A fitted model's guesses for possibly hypothetical materials.

triclinic BaBi₆O₄(AsO₄)₄ in P1̄, point defect In_Ba | ML-r²SCAN with HSE06 band edges (remark: further charges may be stable) | donor level (+/0) above E_v: 2.8 eV
monoclinic OsAsSiP₇ in P2₁, (101) facet | ML-r2SCAN | ionization potential (IP): 5.3 eV
Pd in Fm-3m, dilute Au solute | ML-r2SCAN | dissolution energy from the elemental solute: -0.1 eV
Fr3LaNb2O8 in P-3m1 | ML-GW (G0W0 from r²SCAN) | estimated band-gap energy: 6.7 eV
monoclinic C₈H₆N₆NiZn in C2/c, (310) facet | ML-r2SCAN | ionization potential (IP): 6.3 eV
tetragonal niobium arsenide in I4₁md, arsenic hopping between interstitial positions, path: the easiest | ML-r²SCAN on a learned potential's paths | migration energy: 0.8 eV
fcc lead (100)/L12 NbIr₃ (111) | ML-r²SCAN+rVV10 (remark: this method failed a lab check) | interfacial work of separation: 2.6 J m⁻²
titanium monotelluride/silicon (001) interface | ML-r2SCAN | interface energy: 0.8 J m⁻²
In in I4/mmm, dilute Y solute | ML-r2SCAN | dissolution energy from the elemental solute: -1.5 eV
niobium monoxide/α-Ga₂O₃ (112̄0) interface | ML-r2SCAN | interface energy: -3.6 J m⁻²
orthorhombic FeIr₂O₆ in Cmmm | ML-r2SCAN | formation energy from the elements: -1.1 eV atom⁻¹
amorphous Cr88Y12 oxide | ML-r²SCAN with HSE06's shift (remark: a learned potential made the glass; this method failed a lab check) | estimated E_g (Tauc): 3.8 eV
tetragonal CaSn₃Te₄ in P4̄m2 | ML-r²SCAN+rVV10 | formation energy from the elements: -0.6 eV atom⁻¹
rhombohedral RbPt₂S₃ in R3̄m, point defect Hᵢ | ML-HSE06 (remark: further charges may be stable) | donor level (+/0) above E_v: 1.1 eV
amorphous In51Si49 oxide | ML-r²SCAN+rVV10 (remark: a learned potential made the glass) | Young's modulus: 84 GPa
zirconium carbide (100) contact to 1L WSSe (S side down) | ML-r²SCAN+rVV10 with HSE06 band edges (remark: this method failed a lab check) | n-type SBH: 0.2 eV